These notes report only estimates from a machine-learned model of what the named methods would give, not calculations or measurements. Some random noise has been added.

For an interface between CaGe2 and Si(111) containing a single platinum interstitial (remark: an idealized interface), the ML-estimated DFT-r2SCAN segregation energy is -1.2 eV.
For one zirconium atom in an interstitial position at the boundary between Si(111) and a film of Ta5Si3 (remark: an idealized interface), ML-estimated DFT-r2SCAN gives the interfacial dopant segregation energy as -2.1 eV.
Here the segregation energy per dopant atom for arsenic at a site normally held by Si at the boundary between Si(110) and a film of YZn3 (relaxed from COD 2106397) (remark: an idealized interface) is given by ML-estimated DFT-r2SCAN as -0.96 eV.
The entry for aluminum on the Si sublattice at the buried interface of a-HfSiO4-covered Si(001) (remark: an idealized interface; a learned potential made the glass) records the ML-estimated DFT-r2SCAN interfacial segregation energy as -0.5 eV.
In this work, the segregation energy (dopant energy at the best interface site minus that inside the semiconductor) for the HfSi2 (C49)/Ge(001) interface with a single zinc atom replacing Ge (remark: an idealized interface) at the ML-estimated DFT-r2SCAN level is -0.6 eV.
The value we adopt for the ML-estimated DFT-r2SCAN interface segregation energy (referenced to the dopant inside the semiconductor, negative if the best interface site attracts it) of bismuth occupying one Ge site at the boundary between Ge(001) and a film of Re (remark: an idealized interface) is -1.10 eV.
For a system consisting of a substitutional arsenic atom at the junction of Al (fcc) and Ge(001) (remark: an idealized interface), the ML-estimated DFT-r2SCAN interface segregation energy (lowest-energy interface site minus semiconductor bulk site) is -1.26 eV.
Checked the ML-estimated DFT-r2SCAN interfacial segregation energy (energy at the preferred interface site, taking the semiconductor interior as zero) for substitutional beryllium where CoSi2 (fluorite type) meets Si(110) (remark: an idealized interface) and got -1.69 eV.
Using ML-estimated DFT-r2SCAN, we find that the interfacial segregation energy for a single molybdenum interstitial placed at the Ni3Si (Cu3Au type)-on-Ge(110) interface (remark: an idealized interface) is about -2.8 eV.
With exchange and correlation described by ML-estimated DFT-r2SCAN, the segregation energy for the arsenic-on-Si substitution located at the Si(001)/a-Ho2Si2O7 boundary (remark: an idealized interface; a learned potential made the glass) is -0.6 eV.
The predicted segregation energy (final minus initial energy as the dopant leaves the semiconductor interior for the best interface site) for the gallium-on-Ge substitution where Zr5Ge3 meets Ge(111) (remark: an idealized interface), using ML-estimated DFT-r2SCAN, is -0.48 eV.
With ML-estimated DFT-r2SCAN, the segregation energy (dopant energy at the best interface site minus that inside the semiconductor) for ErSi on Si(110) with manganese at an interstitial site at the interface (remark: an idealized interface) is about -1.28 eV.
As for the Hf_i defect at the interface of MoNi3 on Si(110) (remark: an idealized interface), the energy of segregation (dopant at the optimal interface site minus dopant in the semiconductor) with ML-estimated DFT-r2SCAN comes out at about -2.94 eV.
